Surrogate-model predictions for known or invented materials (not calculations)

ML-HSE06 predicts that orthorhombic Ba₂ScFeNi₂O₈ (P2₁2₁2, No. 18) has a high-frequency relative permittivity of 6.38. ML-r²SCAN gives triclinic ordered Na₀.₅Li₀.₅SbTeO₆ (P-1, No. 2) a high-frequency relative permittivity of 3.49. ML-HSE06 gives tetragonal strontium tungstate (I4₁/a, No. 88) a high-frequency relative permittivity of 3.22. ML-r²SCAN and r²SCAN+rVV10 gives orthorhombic ordered Mg₀.₅Cd₀.₅Se (Pna2₁, No. 33) a high-frequency relative permittivity of 5.08. ML-r²SCAN gives monoclinic Na₂MnNp₂S₆ (C2/m, No. 12) a high-frequency dielectric constant ε∞ (r2SCAN) of 5.98. ML-HSE06 predicts that PbSn(PO4)2 (C2/c) has a high-frequency relative permittivity of 3.11. ML-r²SCAN gives monoclinic C₁₁H₁₄Cl₃NO₃ (P2₁, No. 4) a high-frequency dielectric constant ε∞ (r2SCAN) of 2.59. ML-r²SCAN gives LaSiF7 (P21) a high-frequency dielectric constant ε∞ (r2SCAN) of 2.14. ML-r²SCAN predicts that tetragonal GdTa₃O₉ (P-4, No. 81) has a high-frequency relative permittivity of 4.99. ML-HSE06 predicts that monoclinic Bi₂Cr₅O₁₈ (C2, No. 5) has a high-frequency relative permittivity of 4.13. ML-r²SCAN gives cubic Mg₂₆SnO₂₇ (F-43m, No. 216) a high-frequency dielectric constant ε∞ (r2SCAN) of 3.20. ML-r²SCAN predicts that trigonal Be₈BAsSe₂S₆ (P3m1, No. 156) has a high-frequency dielectric constant ε∞ (r2SCAN) of 5.61. ML-HSE06, on the structure from r²SCAN+U gives hexagonal Zn₂Mo₃O₈ (P6₃mc, No. 186) a high-frequency relative permittivity of 5.66. ML-HSE06 predicts that cubic Sn₃B₇O₁₃F (F-43c, No. 219) has a high-frequency relative permittivity of 3.40. ML-HSE06 predicts that trigonal ytterbium oxysulfide (P-3m1, No. 164) has a high-frequency relative permittivity of 4.75. ML-r²SCAN+U and HSE06 gives monoclinic Li₂MnO₃ (C2/m, No. 12) a high-frequency relative permittivity of 4.72. ML-r²SCAN predicts that orthorhombic MgBiInS₄ (Imma, No. 74) has a high-frequency relative permittivity of 7.31. ML-HSE06 gives rhombohedral CaIn₂Se₄ (R-3m, No. 166) a high-frequency relative permittivity of 5.99. ML-r²SCAN predicts that orthorhombic strontium pyroniobate (Cmcm, No. 63) has a high-frequency dielectric constant ε∞ (r2SCAN) of 4.52. ML-r²SCAN gives rhombohedral CrAlO₃ (R3c, No. 161) a high-frequency dielectric constant ε∞ (r2SCAN) of 4.49. ML-HSE06 predicts that orthorhombic lithium cobalt oxide (Pnma, No. 62) has a high-frequency relative permittivity of 5.20. ML-HSE06 gives tetragonal Mg₂CdBe₂Te₅ (I-4m2, No. 119) a high-frequency relative permittivity of 6.14. ML-r²SCAN and HSE06 predicts that triclinic Ca₂LaMg₃PaN₆ (P1, No. 1) has a high-frequency relative permittivity of 5.86. ML-r²SCAN gives C6H6AgNO4 (P21/c) a high-frequency dielectric constant ε∞ (r2SCAN) of 3.10. ML-r²SCAN predicts that monoclinic SrAl₂Ge₂O₈ (C2/c, No. 15) has a high-frequency relative permittivity of 2.62. ML-r²SCAN gives monoclinic indium antimonate (P2₁/c, No. 14) a high-frequency dielectric constant ε∞ (r2SCAN) of 4.22. ML-r²SCAN gives monoclinic BaLaSb₂S₆ (P2₁/c, No. 14) a high-frequency dielectric constant ε∞ (r2SCAN) of 8.02. ML-r²SCAN and r²SCAN+rVV10 gives orthorhombic CsYMgS₃ (Cmcm, No. 63) a high-frequency relative permittivity of 4.10. ML-HSE06 gives tetragonal Y₂Ni₂O₅ (P4/mmm, No. 123) a high-frequency relative permittivity of 4.83. ML-r²SCAN predicts that cubic Sm₂W₂O₉ (Fm-3m, No. 225) has a high-frequency relative permittivity of 5.01. ML-HSE06 gives Gd2Y12Lu2O23 (P-1) a high-frequency relative permittivity of 4.09. ML-r²SCAN gives orthorhombic SrGe₂O₅ (Pnma, No. 62) a high-frequency relative permittivity of 3.14.